# Approximate values from a learned model for possibly hypothetical materials (not simulated directly)

| Crystal | Space group | Case | Functional | Work function [eV] |
|---|---|---|---|---|
| SrMg₁₁Zn | C2/m, monoclinic | (001) facet | ML-r²SCAN | 3.51 |